At the ML-HSE06 level, the (021) surface of SrZn15S16 (space group Pm) (from the bulk band edges) shows a VBM depth below vacuum of 6.5 eV.